{"formula": "La6Zn12In6Pt", "sg": "I41/amd", "xc": "ML-DFT-r2SCAN", "R_min at the reflectivity dip [%]": 55.1}
{"formula": "NbZn3MoN4", "sg": "Pnma", "xc": "ML-DFT-r2SCAN", "R_min at the reflectivity dip [%]": 32.2}